# Neural-network predictions for possibly hypothetical materials (not first-principles results)

Task: estimate the ML-r2SCAN with HSE06 band edges result for a native selenium interstitial (Se<sub>i</sub>) in monoclinic La<sub>2</sub>Se<sub>3</sub> [C2/m] (under the most favorable growth conditions for the defect) (remark: further charges may be stable).
Answer: defect formation energy with E<sub>F</sub> halfway between the VBM and CBM 1.1 eV

Task: estimate the ML-r²SCAN result for hexagonal Hf<sub>10</sub>Al<sub>9</sub>Fe<sub>3</sub>Si<sub>12</sub> [P-62m].
Answer: modulus of rigidity (G) 95 GPa

Task: estimate the ML-r²SCAN result for hexagonal Na<sub>3</sub>LuSi<sub>2</sub>O<sub>7</sub> [P6<sub>3</sub>/m].
Answer: m<sub>e</sub>* 0.5 m_e

Q: What does ML-r²SCAN give for a neutral indium vacancy (V<sub>In</sub>) in tetragonal In<sub>2</sub>S<sub>3</sub> (in the indium-rich limit)?
A: The ΔE<sub>f</sub> is 4.3 eV.